Calculated results with some random noise added

hexagonal La2O3, substitutional Hf on the La site next to Si occupying one La site | approximate HSE06 (remark: the host may rearrange around Hf_La–Si_La(+4)) | binding energy of the +4 complex 0.74 eV
HfSiO4 (space group I41/amd), Al_Si substitution next to a B atom occupying a Si site | approximate HSE06 (remark: Al_Si–B_Si can rearrange into a lower defect) | binding energy (positive if they attract) (Al_Si(-1) + B_Si(0) → Al_Si–B_Si(-1)) -0.11 eV
corundum (Al2O3), Cl_O-Zr_Al complex | approximate HSE06 | +2/+1 thermodynamic level (from VBM) 5.83 eV
Sc2O3 (space group Ia-3), Ge_int, q = +4, bixbyite | approximate r2SCAN | migration barrier (in all three dimensions) 1.88 eV
HfZrO4 (space group Pc), complex of substitutional Y on the Zr site and substitutional Ti on the Hf site at nearest-neighbour separation, an ordered alloy | approximate HSE06 (remark: the host may rearrange around Ti_Hf–Y_Zr(+1)) | transition level below conduction band (+1/0) 5.57 eV
wurtzite GaN, Mg_Ga-S_N pair | approximate HSE06 | stabilization energy of the pair in Mg_Ga(-1) + S_N(+1) → Mg_Ga–S_N(0) 0.03 eV
sinoite (Si2N2O), F_O substitution next to a vacant N site | approximate HSE06 (remark: F_O–v_N can rearrange into a lower defect; v_N can rearrange into a lower defect) | energy gain upon F_O(-1) + v_N(-1) → F_O–v_N(-2) -0.12 eV
α-quartz SiO2, one O atom in an interstitial position adjacent to substitutional Ge on the Si site | approximate HSE06 | energy released by the reaction Ge_Si(0) + O_i(+1) → Ge_Si–O_i(+1) 0.05 eV
silicon, interstitial N next to interstitial O | approximate HSE06 | location of ε(+1/-1) above the valence band edge 0.87 eV
MgO (space group Fm-3m), Pd migration by the interstitial mechanism, rock-salt, charge +2 | approximate r2SCAN | migration enthalpy (in all three dimensions) 1.42 eV
zinc-blende AlAs, Fe atom at an interstitial site carrying total charge 0, unpaired electrons: 2 | approximate r2SCAN | kinetic barrier to long-range diffusion (in all three dimensions) 0.45 eV
4H-silicon carbide, complex formed by a vacancy on the silicon sublattice and vanadium replacing silicon | approximate HSE (remark: vanadium_Si–v_Si(0) can rearrange into a lower defect; vanadium_Si–v_Si can rearrange into a lower defect) | acceptor ionization energy (0/-1) 1.67 eV
bixbyite In2O3 (space group Ia-3), W at an In site beside substitutional Ge on the In sublattice | approximate HSE06 | neutral complex dissociation energy -0.47 eV
wurtzite AlN, C-on-N substitution as a nearest neighbour of S on the N sublattice | approximate HSE06 | charge transition level (+2/+1) below the conduction band minimum 4.88 eV
Nb (space group Im-3m), Ti on the Nb site paired with a Nb vacancy, bcc | approximate r2SCAN | hopping barrier for long-range diffusion (in all three dimensions) 0.52 eV
monoclinic ZrO2 (space group P21/c), complex of F substituting for O and a missing O atom | approximate HSE06 | energy of the +2/+1 transition above the valence band top 3.89 eV